Learned estimates of DFT results for real and hypothetical materials (not calculations):

When Ag6Si2O7 (silver pyrosilicate) (No. 12) (at a temperature of 300 K) is calculated with ML-r2SCAN, the isotopically pure lattice thermal conductivity is 0.89 W/(m K).
When a body-centered tetragonal In(101)/TiGeC2(100) [Pna21] Schottky contact is calculated with ML-r²SCAN+rVV10 with HSE06 band edges (remark: this method failed a lab check), the electron barrier is 1.36 eV.
When a dilute Ag solute in Bi (bismuth) (No. 166) is calculated with ML-r²SCAN+rVV10, the heat of solution from its element is 1.09 eV.
We ran ML-r2SCAN on a-Y0.71Hf0.22Sr0.07O1.575 (remark: a learned potential made the glass) and found that its static dielectric constant is 18.4.